ML estimates for real and hypothetical materials (not first-principles results):

a-SiO₂/a-HfO₂ (oxide layer: 75% Pr + 25% V) / ML-r²SCAN (remark: a learned potential made the glass; this method failed a lab check; the HfO2 is largely crystalline) / gate threshold voltage shift -0.464 V
a-SiO₂/a-HfO₂ (oxide layer: 75% Sn + 25% V) / ML-r²SCAN (remark: a learned potential made the glass; this method failed a lab check; the HfO2 is largely crystalline) / gate threshold voltage shift -0.080 V
a-SiO₂/a-HfO₂ (oxide layer: 50% Na + 50% Rb) / ML-r²SCAN (remark: a learned potential made the glass; this method failed a lab check; the HfO2 is largely crystalline) / gate threshold voltage shift -1.933 V
a-SiO₂/a-HfO₂ (oxide layer: 75% Tb + 25% Y) / ML-r²SCAN (remark: a learned potential made the glass; this method failed a lab check; the HfO2 is largely crystalline) / gate threshold voltage shift -0.409 V
NbO_x-inserted amorphous SiO₂/HfO₂ at a cation dose of 10.9×10¹⁴ cm⁻² / ML-r²SCAN (remark: a learned potential made the glass; this method failed a lab check; the HfO2 is largely crystalline) / gate threshold voltage shift -0.238 V
a-SiO₂/a-HfO₂ (oxide layer: 75% Be + 25% P) / ML-r²SCAN (remark: a learned potential made the glass; this method failed a lab check; the HfO2 is largely crystalline) / gate threshold voltage shift 0.016 V
CeO_x-inserted amorphous SiO₂/HfO₂ at a cation dose of 3.6×10¹⁴ cm⁻² / ML-r²SCAN (remark: a learned potential made the glass; this method failed a lab check; the HfO2 is largely crystalline) / gate threshold voltage shift -0.486 V
a-SiO₂/a-HfO₂ (oxide layer: 75% Nd + 25% Ga) / ML-r²SCAN (remark: a learned potential made the glass; this method failed a lab check; the HfO2 is largely crystalline) / gate threshold voltage shift -0.461 V
a-SiO₂/a-HfO₂ (oxide layer: 50% Lu + 50% Tl) / ML-r²SCAN (remark: a learned potential made the glass; this method failed a lab check; the HfO2 is largely crystalline) / gate threshold voltage shift -0.742 V
a-SiO₂/a-HfO₂ (oxide layer: 75% Ba + 25% Tc) / ML-r²SCAN (remark: a learned potential made the glass; this method failed a lab check; the HfO2 is largely crystalline) / gate threshold voltage shift -1.055 V
a-SiO₂/a-HfO₂ (oxide layer: 75% Zr + 25% La) / ML-r²SCAN (remark: a learned potential made the glass; this method failed a lab check; the HfO2 is largely crystalline) / gate threshold voltage shift -0.257 V
a-SiO₂/a-HfO₂ (oxide layer: 75% Ge + 25% Ga) / ML-r²SCAN (remark: a learned potential made the glass; this method failed a lab check; the HfO2 is largely crystalline) / gate threshold voltage shift -0.006 V
amorphous SiO2/HfO2 with an oxide layer of 75% Rb and 25% Ra / ML-r²SCAN (remark: a learned potential made the glass; this method failed a lab check; the HfO2 is largely crystalline) / gate threshold voltage shift -2.038 V
a-SiO₂/a-HfO₂ (oxide layer: 50% Al + 50% Te) / ML-r²SCAN (remark: a learned potential made the glass; this method failed a lab check; the HfO2 is largely crystalline) / gate threshold voltage shift -0.374 V
BeO_x-inserted amorphous SiO₂/HfO₂ at a cation dose of 3.6×10¹⁴ cm⁻² / ML-r²SCAN (remark: a learned potential made the glass; this method failed a lab check; the HfO2 is largely crystalline) / gate threshold voltage shift 0.054 V
a-SiO₂/a-HfO₂ (oxide layer: 50% Ac + 50% Pa) / ML-r²SCAN (remark: a learned potential made the glass; this method failed a lab check; the HfO2 is largely crystalline) / gate threshold voltage shift -0.351 V